Estimated by a model fitted to DFT

{"formula": "cubic ScNi2(111) on a cubic Ti3AlN(111) substrate", "xc": "surrogate r²SCAN+rVV10", "work of separation [J/m²]": 4.6}